Estimated by a model fitted to DFT

| Compound | System | Method | Remark | Location of ε(+1/-1) above the valence band edge [eV] |
|---|---|---|---|---|
| polar orthorhombic HfO2 | Mg_Hf-Mn_Hf pair | ML-predicted HSE06 | shallow levels aren't counted | 1.19 |